These calculated values have been blurred a little, so none is exact.

With the approximate r²SCAN with HSE06 band edges functional, the hole injection barrier for the interface between ScB2 and AlN(000-1) (remark: this method failed its lab check) works out to 4.98 eV.
The hole injection barrier obtained with approximate r²SCAN with HSE06 band edges for ScRh3 on Si(001) (remark: this method failed its lab check) is about 0.57 eV.
For the interface between LaH2 and InP(110) (remark: this method failed its lab check), the hole injection barrier at the approximate r²SCAN with HSE06 band edges level of theory is about 1.6 eV.
Approximate r²SCAN+rVV10 with HSE06 band edges hole injection barrier for P63/mmc Ti2AlN(0001) on C2/m GaTe(20-1) (remark: this method failed a lab check: a barrier's change between two metals on one substrate): about 0.9 eV.
If you need the hole injection barrier for cubic LaRh2(110)/monoclinic Cu2GeSe3(010) (remark: this method failed a lab check: a barrier's change between two metals on one substrate), approximate r²SCAN+rVV10 with HSE06 band edges gives 0.6 eV.
Approximate r²SCAN+rVV10 with HSE06 band edges puts the hole injection barrier for monoclinic MoTe2(001)/orthorhombic MgGeN2(100) (remark: this method failed a lab check: a barrier's change between two metals on one substrate) at 1.6 eV.
